amorphous Hf65Sr35 oxynitride with 18% N; ML-r2SCAN+rVV10 (remark: a learned potential made the glass); modulus of elasticity 101 GPa
GeSe glass (atomic ratio Ge:Se = 4:96); ML-r2SCAN+rVV10 (remark: a learned potential made the glass); modulus of elasticity 11.5 GPa
amorphous W54Zr46; ML-r2SCAN (remark: a learned potential made the glass; the modulus is about 15% above a fully relaxed glass's); modulus of elasticity 112 GPa
GeSiSe glass (atomic ratio Ge:Si:Se = 4:26:70); ML-r2SCAN+rVV10 (remark: a learned potential made the glass); modulus of elasticity 12.0 GPa